Surrogate-model predictions

{"formula": "3C-SiC", "case": "Au-on-Si substitution next to substitutional Mg on the C site", "xc": "ML-HSE06", "pair binding energy at total charge +1 [eV]": 3.26}
{"formula": "CuAu-I ordered InGaAs2", "case": "C on In's site next to Mn on Ga's site, an ordered alloy", "xc": "ML-HSE06", "binding energy (positive if they attract) (between neutral defects) [eV]": 0.9}